Estimates from a network trained on simulations for possibly hypothetical materials.

compound; symmetry; system; method; ionization energy [eV]
tetragonal Cd14SnTe16(001) surface; I-42m, tetragonal; from the bulk band edges; ML-r2SCAN+rVV10; 5.18
orthorhombic Ba2HfZrN4(100) surface; Pmma, orthorhombic; from the bulk band edges; ML-r²SCAN; 2.80
orthorhombic Al3SbAs2(010) surface; Imm2, orthorhombic; from the bulk band edges; ML-r2SCAN+rVV10; 5.37
Sr21MgAl8O28F12; I4/mcm; (102) surface, from the bulk band edges; ML-HSE; 5.32
Ga2SiSe; I-42d; (101) surface, from the bulk band edges; ML-r2SCAN+rVV10; 4.98
rhombohedral CuHgPO4(10-14) surface; R3c, rhombohedral; from the bulk band edges; ML-r2SCAN+U; 6.54
monoclinic SbScO3(001) surface; C2/m, monoclinic; from the bulk band edges; ML-r²SCAN; 5.35
monoclinic GdMoO4Br(20-1) surface; C2/m, monoclinic; from the bulk band edges; ML-r²SCAN; 7.58
cubic CaPdF6(111) surface; Fm-3m, cubic; from the bulk band edges; ML-HSE; 10.78
rhombohedral Pb2(BF4)F3(40-41) surface; R-3m, rhombohedral; from the bulk band edges; ML-HSE; 8.87
tetragonal Ga2Se2S(100) surface; I41md, tetragonal; from the bulk band edges; ML-r2SCAN+rVV10; 5.99
trigonal Fe2YF9(01-11) surface; P-3m1, trigonal; from the bulk band edges; ML-r2SCAN+U; 10.41
trigonal Sc3Nb6O11(10-10) surface; P-3m1, trigonal; from the bulk band edges; ML-HSE; 3.92
triclinic cobalt tetraphosphide(001) surface; P-1, triclinic; from the bulk band edges; ML-r²SCAN; 5.41
MgCd3Te2Se2; Fmm2; (100) surface, from the bulk band edges; ML-HSE; 5.97
orthorhombic SrAl2B2O7(010) surface; Cmcm, orthorhombic; from the bulk band edges; ML-r²SCAN; 5.95
tetragonal niobyl phosphate(110) surface; P42, tetragonal; from the bulk band edges; ML-r²SCAN; 9.40
monoclinic K2Pt(CN)4I2(011) surface; P21/c, monoclinic; from the bulk band edges; ML-r²SCAN; 6.41
SrAl4Se7; Pmn21; (001) surface, from the bulk band edges; ML-HSE; 6.47
tetragonal Ba4PtSe3(103) surface; I4/mmm, tetragonal; from the bulk band edges; ML-r2SCAN+rVV10; 4.21
Mn2Cd2OSe3; C2; (10-1) surface, from the bulk band edges; ML-HSE; 6.18
triclinic BaCa2PtO5(001) surface; P-1, triclinic; from the bulk band edges; ML-r²SCAN; 2.63
monoclinic Rb2KInF6(100) surface; P21/c, monoclinic; from the bulk band edges; ML-r²SCAN; 7.63
monoclinic In2N3(001) surface; C2/m, monoclinic; from the bulk band edges; ML-r²SCAN; 4.72